ML estimates for possibly hypothetical materials.

amorphous germanium-arsenic-selenium (16 at.% Ge, 46 at.% As and 38 at.% Se) by ML-r2SCAN+rVV10 (remark: a learned potential made the glass) => mass density 4.5 g/cm^3
a-Zr-La-O (cation ratio Zr:La = 61:39) by ML-r2SCAN+rVV10 (remark: a learned potential made the glass) => mass density 5.8 g/cm^3
a-Si-Ta-Ti-O (cation ratio Si:Ta:Ti = 70:19:11) by ML-r2SCAN+rVV10 (remark: a learned potential made the glass) => mass density 3.4 g/cm^3
amorphous germanium-silicon-selenium-sulfur (36 at.% Ge, 6 at.% Si, 32 at.% Se and 26 at.% S) by ML-r2SCAN+rVV10 (remark: a learned potential made the glass) => mass density 3.8 g/cm^3
a-Zr29.8Al5.3O59.7N5.2 by ML-r2SCAN+rVV10 (remark: a learned potential made the glass) => mass density 5.3 g/cm^3
a-Mg-Ge-Li-O (cation ratio Mg:Ge:Li = 72:23:5) by ML-r2SCAN+rVV10 (remark: a learned potential made the glass) => mass density 3.5 g/cm^3
a-Al-Si-Nb-O (cation ratio Al:Si:Nb = 62:22:16) by ML-r2SCAN+rVV10 (remark: a learned potential made the glass) => mass density 3.3 g/cm^3
amorphous Te70Ca30 oxynitride with 74% N by ML-r2SCAN+rVV10 (remark: a learned potential made the glass) => mass density 4.5 g/cm^3
a-Lu-W-Ge-O (cation ratio Lu:W:Ge = 65:29:6) by ML-r2SCAN+rVV10 (remark: a learned potential made the glass) => mass density 7.9 g/cm^3
amorphous Si15Te32Se53 by ML-r2SCAN+rVV10 (remark: a learned potential made the glass) => mass density 4.4 g/cm^3
amorphous Zr67Si19Al8Hf6 oxide by ML-r2SCAN+rVV10 (remark: a learned potential made the glass) => mass density 5.0 g/cm^3
amorphous Hf-doped PbO (20 cation % Hf) by ML-r2SCAN+rVV10 (remark: a learned potential made the glass) => mass density 8.4 g/cm^3
amorphous Mn26Co29B31Te14 by ML-DFT-r2SCAN (remark: a learned potential made the glass) => mass density 6.9 g/cm^3
nickel-tantalum-copper metallic glass (67 at.% Ni, 21 at.% Ta and 12 at.% Cu) by ML-DFT-r2SCAN (remark: a learned potential made the glass) => mass density 11.6 g/cm^3
amorphous molybdenum-phosphorus-carbon-nitrogen (7 at.% Mo, 6 at.% P, 5 at.% C and 82 at.% N) by ML-DFT-r2SCAN (remark: a learned potential made the glass) => mass density 3.3 g/cm^3
a-Ti-Y-W-O (cation ratio Ti:Y:W = 61:23:16) by ML-r2SCAN+rVV10 (remark: a learned potential made the glass) => mass density 4.9 g/cm^3
a-Zr20.2Y15.8Si3.6O38.7N21.7 by ML-r2SCAN+rVV10 (remark: a learned potential made the glass) => mass density 5.2 g/cm^3
amorphous Al37Si25B25Sb13 oxide by ML-r2SCAN+rVV10 (remark: a learned potential made the glass) => mass density 3.0 g/cm^3
hafnium-zirconium-phosphorus metallic glass (94 at.% Hf, 1 at.% Zr and 5 at.% P) by ML-DFT-r2SCAN (remark: a learned potential made the glass) => mass density 13.4 g/cm^3
amorphous Hf55Zr26Al19 oxide by ML-r2SCAN+rVV10 (remark: a learned potential made the glass) => mass density 7.5 g/cm^3
a-Ge-Ga-Sn-O (cation ratio Ge:Ga:Sn = 43:42:15) by ML-r2SCAN+rVV10 (remark: a learned potential made the glass) => mass density 5.0 g/cm^3
a-Si29.7Ta7O36.1N27.2 by ML-r2SCAN+rVV10 (remark: a learned potential made the glass) => mass density 4.1 g/cm^3
amorphous arsenic-tellurium-selenium (12 at.% As, 10 at.% Te and 78 at.% Se) by ML-r2SCAN+rVV10 (remark: a learned potential made the glass) => mass density 4.5 g/cm^3
tungsten-iridium-yttrium-phosphorus metallic glass (25 at.% W, 22 at.% Ir, 19 at.% Y and 34 at.% P) by ML-DFT-r2SCAN (remark: a learned potential made the glass) => mass density 11.0 g/cm^3